| compound | space group | theory | formation energy [eV per atom] |
|---|---|---|---|
| monoclinic Cu3La5 | C2/m, no. 12 | ML-r2SCAN meta-GGA | -0.1 |